Estimates for ideal, clean interfaces

- hexagonal boron nitride (0001)/sodium iodide (100) interface: estimated r2SCAN+rVV10 work of separation 0.23 J/m²
- MgAg(100)/strontium(10-11) interface: estimated r2SCAN+rVV10 work of separation 1.53 J/m²
- Im-3m W(110) on P-3m1 Sm2O2S(0001): estimated r2SCAN+rVV10 (remark: this method failed a lab check: work of separation) work of separation 2.08 J/m²
- yttrium diboride (10-11)/zirconium monosulfide (001) interface: estimated r2SCAN+rVV10 work of separation 1.37 J/m²
- tetragonal germanium dioxide (101)/silicon carbide (110) (F-43m) interface: estimated r2SCAN+rVV10 work of separation 3.23 J/m²
- Cd(0001) on MgSiN2(100) (β-NaFeO2 structure): estimated r2SCAN+rVV10 (remark: this method failed its lab check) work of separation 1.03 J/m²
- iron(110)/tetragonal zirconia-structured hafnium oxide (001) interface: estimated r2SCAN+rVV10 (remark: this method failed a lab check: a work of adhesion's change between two substrates) work of separation 1.76 J/m²
- Sr<sub>2</sub>SnS<sub>4</sub>(010)/lithium zinc phosphide (110) interface: estimated r2SCAN+rVV10 work of separation 0.84 J/m²